| Crystal | Space group | Method | Largest sphere-integrated spin magnetic moment [Bohr magnetons] |
|---|---|---|---|
| MoCr2Ge | P42/mmc | ML-r²SCAN | 2.35 |